orthorhombic Ba$_2$HgTe$_3$ in Pnma, temperature: 300 by ML-r²SCAN+rVV10 => mean lattice thermal conductivity with one isotope of each element at 300 K by the Boltzmann equation in r2SCAN 0.64 W/(m K)
cubic LaSe(100) grown on rhombohedral Bi$_2$Se$_3$(0001) by ML-r²SCAN+rVV10 (remark: this method failed a lab check) => work of separation 1.14 J/m²
PtGe/AlAs(001) by ML-r²SCAN => interface energy 0.57 J/m²
Ag2Mg3S4 in R-3m by ML-r²SCAN => electronic permittivity by r2SCAN 5.81